Surrogate-model predictions

{"compound": "rutile (TiO₂)", "system": "substitutional tantalum impurity at the titanium site complexed with a substitutional phosphorus impurity at the oxygen site", "method": "ML-predicted DFT-HSE06", "binding energy of the complex (P_O⁺⁵ + Ta_Ti⁺¹ -> (P_O-Ta_Ti)⁺⁶, positive if bound) [eV]": -0.09}
{"compound": "h-BN", "space_group": "P63/mmc", "system": "Cl on N's site next to Hf on B's site", "method": "ML-DFT-HSE06", "binding energy of the complex (Cl_N⁺² + Hf_B⁺¹ -> (Cl_N-Hf_B)⁺³, positive if bound) [eV]": -0.98}
{"compound": "HfO₂", "space_group": "Pca2₁", "system": "substitutional magnesium impurity at the hafnium site complexed with a substitutional boron impurity at the hafnium site", "method": "ML-estimated DFT-HSE06", "binding energy of the complex (EF = Ev + Eg/2, positive if bound) [eV]": 0.05}
{"compound": "3C-SiC", "space_group": "F4̄3m", "system": "substitutional sulfur impurity at the carbon site complexed with a substitutional boron impurity at the silicon site", "method": "ML-DFT-HSE06", "binding energy of the complex (p-type limit, EF = Ev, positive if bound) [eV]": 1.7}
{"compound": "bixbyite In₂O₃", "space_group": "Ia3̄", "system": "substitutional silicon impurity at the indium site complexed with a substitutional rhenium impurity at the indium site", "method": "surrogate DFT-HSE06", "remark": "shallow levels aren't counted", "trap depth Ec − Et (+5/+4) [eV]": 1.54}
{"compound": "ordered Hf₀.₅Zr₀.₅O₂", "space_group": "Pc", "system": "substitutional tantalum impurity at the zirconium site complexed with a substitutional sodium impurity at the hafnium site, ordered mixed crystal", "method": "ML-DFT-HSE06", "remark": "shallow levels aren't counted", "trap level Et − Ev (-2/-3) [eV]": 5.21}
{"compound": "wurtzite AlN", "space_group": "P63mc", "system": "Ga on Al's site next to Re on Al's site", "method": "ML-DFT-HSE06", "binding energy of the complex (Ga_Al⁰ + Re_Al⁰ -> (Ga_Al-Re_Al)⁰, positive if bound) [eV]": 0.02}
{"compound": "tetragonal ZrO₂", "space_group": "P4₂/nmc", "system": "interstitial helium (Heᵢ) diffusion, neutral", "method": "ML-estimated DFT-r2SCAN", "migration barrier [eV]": 1.32}
{"compound": "diamond-cubic Ge", "system": "substitutional silicon impurity complexed with a substitutional oxygen impurity", "method": "ML-estimated DFT-HSE06", "binding energy of the complex (EF = Ev + Eg/2, positive if bound) [eV]": 0.48}
{"compound": "cassiterite (SnO₂)", "system": "substitutional silicon impurity at the tin site complexed with a substitutional gallium impurity at the tin site", "method": "ML-DFT-HSE06", "remark": "shallow levels aren't counted", "trap level Et − Ev (0/-1) [eV]": 1.15}
{"compound": "alpha-quartz SiO2", "space_group": "P3221", "system": "Ba on Si's site next to Hf on Si's site", "method": "ML-estimated DFT-HSE06", "remark": "shallow levels aren't counted", "trap depth Ec − Et (-1/-2) [eV]": 4.14}
{"compound": "WSe2", "space_group": "P63/mmc", "system": "S migration by the interstitial mechanism, bulk 2H, charge +1", "method": "ML-predicted DFT-r2SCAN", "migration barrier [eV]": 1.09}
{"compound": "β-Ga₂O₃", "system": "substitutional tungsten impurity at the gallium site complexed with a substitutional nitrogen impurity at the oxygen site", "method": "ML-predicted DFT-HSE06", "remark": "shallow levels aren't counted", "trap level Et − Ev (+1/0) [eV]": 2.93}
{"compound": "cubic CeO₂", "system": "interstitial iron atom complexed with an interstitial cobalt atom", "method": "ML-predicted DFT-HSE06", "remark": "shallow levels aren't counted", "trap level Et − Ev (+3/+2) [eV]": 2.29}
{"compound": "α-quartz GeO₂", "system": "interstitial sodium atom complexed with a substitutional magnesium impurity at the germanium site", "method": "estimated DFT-HSE06", "binding energy of the complex (EF = Ev + Eg/2, positive if bound) [eV]": 1.99}
{"compound": "wurtzite ZnO", "space_group": "P6₃mc", "system": "interstitial nitrogen atom complexed with a substitutional aluminum impurity at the zinc site", "method": "ML-estimated DFT-HSE06", "binding energy of the complex (neutral pair from neutral constituents, positive if bound) [eV]": 1.77}